At the ML-r²SCAN+rVV10 level, AgYb2RbFr4Cl12 (Fm-3m) shows an effective hole mass of 3.22 mₑ.